Source of all values: a machine-learned model estimating the named method's output, not calculations or measurements. Some random noise has been added.

We report the ML-estimated r2SCAN relaxed work of adhesion for Ru(0001) in contact with Si3N4(10-10) (β-silicon nitride structure) across an interface containing 3.4e14 H atoms per square centimetre (remark: not checked against measurements) as about 1.2 J/m2.
What does ML-estimated HSE06 give for the neutral-pair binding energy of substitutional Cr with a single Zr atom replacing Ge as its nearest neighbour in germanium? 1.4 eV.
For the H interstitial at the junction of ScSn2 (relaxed from COD 2003934) and Si(110) (remark: an idealized interface), ML-estimated r2SCAN gives the interface segregation energy (referenced to the dopant inside the semiconductor, negative if the best interface site attracts it) as -1.5 eV.
If ML-estimated r2SCAN is used for an interface holding 2/3 ML of Cr between Ag(111) and Ti-ended Mn5Si3-type Ti5Si3(10-11) (remark: not checked against measurements), the resulting relaxed film-substrate work of separation is 2.28 J/m2.
In ML-estimated r2SCAN, the interfacial segregation energy associated with interstitial C at the interface between Bi and Ge(001) (remark: an idealized interface) is -1.73 eV.
Our ML-estimated HSE06 estimate of the defect-defect binding energy for Sb on the O sublattice and the C_i defect in adjacent positions in the rutile TiO2 lattice (remark: all defects neutral) is -0.9 eV.
If you need the pairing energy (isolated neutral defects minus neutral pair, positive if bound) for the first-neighbour pair formed by one Cu atom in place of a host Ga atom and Si occupying one P site in GaP, ML-estimated HSE06 gives 0.6 eV.
